ML estimates for possibly hypothetical materials (not first-principles results).

## non-crystalline Si18.9Al12.5B8.8O40.1N19.7
ML-r2SCAN+rVV10 results
remark: a learned potential made the glass
average distance between bonded atoms: 1.681 Å

## non-crystalline Si-Zn-B (37 at.% Zn and 12 at.% B, balance Si)
ML-r²SCAN results
remark: a learned potential made the glass
average distance between bonded atoms: 2.489 Å

## non-crystalline S-Se-Ta (34 at.% Se and 16 at.% Ta, balance S)
ML-r2SCAN+rVV10 results
remark: a learned potential made the glass
average distance between bonded atoms: 2.323 Å

## amorphous C54Al31H15 at 2.616 g/cm³
ML-r2SCAN+rVV10 results
remark: a learned potential made the glass
average distance between bonded atoms: 1.799 Å

## non-crystalline gallium silicon zinc tungsten oxide (Ga0.36Si0.27Zn0.23W0.14O1.73)
ML-r2SCAN+rVV10 results
remark: a learned potential made the glass
average distance between bonded atoms: 1.828 Å

## amorphous Ti63N37 oxide
ML-r2SCAN+rVV10 results
remark: a learned potential made the glass
average distance between bonded atoms: 1.852 Å

## a-Fe-Y-Co-B (24 at.% Y, 16 at.% Co and 14 at.% B, balance Fe)
ML-r²SCAN results
remark: a learned potential made the glass
average distance between bonded atoms: 2.731 Å

## amorphous Sb4Te80Se16
ML-r2SCAN+rVV10 results
remark: a learned potential made the glass
average distance between bonded atoms: 2.788 Å

## non-crystalline zirconium tellurium hafnium strontium oxide (Zr0.46Te0.34Hf0.14Sr0.06O1.94)
ML-r2SCAN+rVV10 results
remark: a learned potential made the glass
average distance between bonded atoms: 2.120 Å

## non-crystalline hafnium boron tellurium oxide (Hf0.63B0.3Te0.07O1.85)
ML-r2SCAN+rVV10 results
remark: a learned potential made the glass
average distance between bonded atoms: 1.977 Å

## non-crystalline Ag-Ge-Si-S (35 at.% Ge, 17 at.% Si and 8 at.% S, balance Ag)
ML-r2SCAN+rVV10 results
remark: a learned potential made the glass
average distance between bonded atoms: 2.657 Å

## non-crystalline phosphorus lanthanum silicon oxide (P0.49La0.38Si0.13O2.055)
ML-r2SCAN+rVV10 results
remark: a learned potential made the glass
average distance between bonded atoms: 2.085 Å